Surrogate-model predictions

1. diamond cubic Si [Fd-3m], Cu_i defect as a nearest neighbour of the Cu interstitial: ML-HSE06 reaction energy gain for Cu_i(+1) + Cu_i(+1) → Cu_i–Cu_i(+2) -0.21 eV
2. cubic diamond (C), extra Mn atom between lattice sites with one H atom in an interstitial position as its nearest neighbour: ML-estimated HSE06 binding energy (Fermi level at the conduction band's bottom) 1.95 eV
3. B4 ZnO, complex of S occupying one O site and the Mo-on-Zn substitution at nearest-neighbour separation: estimated HSE06 binding energy with pair and constituents neutral 0.13 eV
4. wurtzite GaN [P63mc], substitutional zinc on the gallium sublattice beside manganese at a gallium site: surrogate HSE06 binding energy of the complex formed via Mn_Ga(-1) + Zn_Ga(-1) → Mn_Ga–Zn_Ga(-2) -0.48 eV